We used a machine-learned model to estimate what the named method would give for every value below; these are not calculations or measurements. Some random noise has been added.

In the ML-predicted HSE06 description of the vacancy-centred Be3TeV cluster in diamond cubic Si, the cluster binding energy (isolated neutral vacancy and dopants minus the neutral cluster) is about 7.70 eV.
The ML-predicted HSE06 prediction for the trap binding energy (last interstitial only, all species neutral, positive if trapped) of the complex formed when the Ru_i defect joins a single MgV defect in diamond cubic Si (Fd-3m) is 2.45 eV.
ML-predicted HSE06 puts the E_bind for neutral defects (> 0 is attractive) for a Sn–Ca defect pair (Sn_Ge–Ca_Ge) in germanium (Ge) at 0.6 eV.
For Se_Si–Alᵢ in zinc-blende Si₀.₅Ge₀.₅ (an ordered alloy), the pair binding energy (neutral pair from neutral constituents, positive = bound) expected from ML-predicted HSE06 is 1.49 eV.
Within the ML-predicted HSE06 approximation, the E_bind for neutral pair from neutral constituents (positive if bound) for a substitutional Mg dopant complexed with a Pt interstitial defect in silicon (Si) takes the value 3.1 eV.
